Task: estimate the ML-r2SCAN+rVV10 with HSE06 band edges result for a F substitutional on S in strontium gold sulfide (SrAu2S2) (I41/amd) (in the growth that favours it most) (remark: further charges may be stable).
Answer: defect formation energy E^f for a mid-gap Fermi level 2.3 eV

Task: estimate the ML-r2SCAN+rVV10 result for the (112) face of silver aluminum iodide (AgAlI4) (Pnma) (from the bulk band edges).
Answer: valence band maximum below the vacuum level 6.4 eV

Q: What does ML-r2SCAN meta-GGA give for Mg2Pt3O8 (C2/m)?
A: The B_0 is 135 GPa.

Q: What does ML-r2SCAN meta-GGA give for scandium vanadium carbide (ScV2C2) (Fddd)?
A: The modulus of elasticity in shear is 105 GPa.

Q: What does ML-r2SCAN+rVV10 give for Ge/Mg site exchange in MgGeTe2 (R3m) (charge: 0)?
A: The close anti-site pair energy is 0.1 eV.

Q: What does ML-HSE06+D3 give for SnGa8Mg7Te12S8 (P-1)?
A: The ΔE_f is -0.8 eV per atom.

Task: estimate the ML-r2SCAN+rVV10 with HSE06 band edges result for a film of Cu3TaTe4(100) [P-43m] on ScAlN2(010) [Pmc21] [wurtzite (10-10)], fit 2.
Answer: valence band offset ΔE_v (positive if lower in ScAlN2) 0.4 eV

Task: estimate the ML-r2SCAN+rVV10 with HSE06 band edges result for an As-on-Ga antisite defect in indium gallium mercury arsenide (In2GaHg2As11) (P4/m) (remark: further charges may be stable).
Answer: (+1/0) thermodynamic transition level above the valence band edge 0.4 eV

Task: estimate the ML-r2SCAN meta-GGA result for cesium calcium antimonide (CsCaSb) (P4/nmm).
Answer: ΔE_f -1.0 eV per atom

Q: What does ML-r2SCAN+U give for GaIn3Fe3MnO12 (Cmcm)?
A: The valence-band hole effective mass is 5 m_e.

Q: What does ML-r2SCAN+rVV10 give for amorphous Y94Se6 oxide (remark: a learned potential made the glass)?
A: The elastic modulus is 111 GPa.

Task: estimate the ML-r2SCAN meta-GGA result for intermetallic Zr3RuAu2 (P4/mmm).
Answer: B_0 154 GPa

Q: What does ML-r2SCAN meta-GGA give for Zn5TeSe4 (I-4) (at 300 K)?
A: The k_L (no isotope scattering) is 13 W/mK.

Q: What does ML-r2SCAN with HSE06 band edges give for a Br substitutional on O in magnesium zirconium oxide (Mg3ZrO5) (Cmcm) (in the growth that favours it most) (remark: further charges may be stable)?
A: The defect formation energy E^f for a mid-gap Fermi level is 1.0 eV.

Task: estimate the ML-r2SCAN+rVV10 result for the (210) face of intermetallic Mg2In5Bi (Pbam).
Answer: surface energy 0.5 J/m²

Task: estimate the ML-r2SCAN with HSE06 band edges result for the Gd3Sn5/Si(001) interface, with segregated Te (remark: this method failed a lab check; 4f levels left out).
Answer: φ_Bn 0.3 eV